BaMgAu2Al(110) slab in I-4m2; ML-RPBE; adsorption energy of N by RPBE: -0.46 eV
V3ZnCr2Ir2 in P42/mmc; ML-r2SCAN meta-GGA; shear modulus: 110 GPa
Pt2CoH in Imm2; ML-DFT (PBEsol); phonon-limited resistivity at 300 K: 9.2 μΩ cm
Rb2Pb(CO3)2 in R-3m; ML-r2SCAN meta-GGA; hole mass: 2.60 m_e
YSc2Rh in Pnma, neutral Rh vacancy, under rhodium-rich conditions; ML-r2SCAN meta-GGA; formation energy: 2.98 eV
Fm-3m Pt(111) on F-43m BeS(111)B; ML-r2SCAN+rVV10 with HSE06 band edges (remark: this method failed a lab check); electron barrier: 2.23 eV
Ba2ZnRhO6 in P21/c; ML-PBEsol+U (remark: without LO-TO splitting); highest zone-center phonon: 677 cm⁻¹
Cu2O(SeO4) in C2/m; ML-r2SCAN meta-GGA (remark: without LO-TO splitting); highest zone-center phonon: 901 cm⁻¹
NiAl (110) (Pm-3m)/Cu2CdGeSe4 (001) (I-42m); ML-r2SCAN+rVV10 (remark: this method failed a lab check); work of separation: 1.01 J/m²
CaIn3Ge4 in P3; ML-r2SCAN meta-GGA; shear modulus: 21.4 GPa
ScGa3 on CdZnTe2 (001); ML-r2SCAN meta-GGA; interface energy: 0.14 J/m²
Y2TiS5 in Pnma, Y vacancy; ML-r2SCAN+rVV10 with HSE06 band edges (remark: further charges may be stable); transition level above valence band (0/-1): 0.50 eV